monoclinic Pd$_{4}$GaZnSr$_{6}$ (space group P2/m, no. 10); ML-r²SCAN; elastic constant (C44) 18 GPa
cubic Ba$_{10}$MnAg$_{6}$As$_{2}$Pt$_{4}$ (space group F$\bar{4}$3m, no. 216); ML-r²SCAN; elastic constant (C44) 17 GPa
Sr4Pd3Ge (space group Pmm2); ML-r²SCAN; elastic constant (C44) 18 GPa
tetragonal Pt$_{2}$LaSi (space group I4$_{1}$/amd, no. 141); ML-r²SCAN; elastic constant (C44) 30 GPa
tetragonal TaMn$_{2}$Si$_{2}$ (space group P4/mbm, no. 127); ML-r²SCAN; elastic constant (C44) 133 GPa
monoclinic ordered Ba$_{0.2}$Ca$_{0.8}$Se (space group C2/m, no. 12); ML-r2SCAN+rVV10; elastic constant (C44) 36 GPa
monoclinic TaHfGeC (space group Cm, no. 8); ML-r²SCAN; elastic constant (C44) 142 GPa
monoclinic Fe$_{2}$Y$_{2}$Ge$_{2}$C (space group C2/m, no. 12); ML-r²SCAN; elastic constant (C44) 79 GPa
rhombohedral AlLiSiO$_{4}$ (space group R3, no. 146); ML-r²SCAN; elastic constant (C44) 52 GPa
orthorhombic Ga$_{2}$IrHf (space group Cmcm, no. 63); ML-r²SCAN; elastic constant (C44) 78 GPa
monoclinic KAsP$_{2}$S$_{6}$ (space group P2$_{1}$, no. 4); ML-r²SCAN; elastic constant (C44) 8 GPa
Ca2Co2CP2 (space group C2/m); ML-r²SCAN; elastic constant (C44) 62 GPa
orthorhombic CoGa2Sm (space group #46); ML-r²SCAN; elastic constant (C44) 45 GPa
VOs (space group Pm-3m); ML-r²SCAN; elastic constant (C44) 149 GPa
In4Te6As8Se9S3 (space group Cm); ML-r2SCAN+rVV10 and r2SCAN; elastic constant (C44) 15 GPa
cubic Hg$_{3}$Se$_{2}$Br$_{2}$ (space group I2$_{1}$3, no. 199); ML-r2SCAN+rVV10 and r2SCAN; elastic constant (C44) 7 GPa
triclinic Ir$_{5}$Sr$_{3}$Ba$_{2}$O$_{15}$ (space group P$\bar{1}$, no. 2); ML-r²SCAN; elastic constant (C44) 54 GPa
hexagonal Zn$_{2}$Ca$_{2}$AsP (space group P$\bar{6}$m2, no. 187); ML-r²SCAN; elastic constant (C44) 36 GPa
orthorhombic Au$_{2}$Mg$_{5}$Sr (space group Immm, no. 71); ML-r²SCAN; elastic constant (C44) 24 GPa
rhombohedral V$_{2}$CaBa$_{2}$O$_{8}$ (space group R$\bar{3}$m, no. 166); ML-r²SCAN; elastic constant (C44) 29 GPa
monoclinic La$_{2}$CoSi$_{6}$ (space group C2/m, no. 12); ML-r²SCAN; elastic constant (C44) 67 GPa
triclinic Pd$_{2}$ScGe$_{2}$ (space group P1, no. 1); ML-r²SCAN; elastic constant (C44) 40 GPa
tetragonal In$_{2}$AuTi (space group P4/mmm, no. 123); ML-r²SCAN; elastic constant (C44) 50 GPa
SrLi10Sm3Pd10 (space group Pmm2); ML-r²SCAN; elastic constant (C44) 24 GPa